Properties predicted by machine learning for possibly hypothetical materials (not first-principles results):

compound & space group & theory & imaginary part of the dielectric function at 633 nm \\
\hline
monoclinic Y4Pd5Au2 & P2/m & ML-DFT-r2SCAN & 12.7 \\
trigonal Mg2Ti3Te & P-3m1 & ML-DFT-r2SCAN & 20.5 \\